Properties predicted by machine learning for materials that may not exist (not calculations):

ML-r²SCAN run on ZrRh4Cd2Si (space group P4/mmm) finished: elastic constant (C44) = 77 GPa
ML-r²SCAN run on SrAl2S4 (space group Fddd) finished: elastic constant (C44) = 21 GPa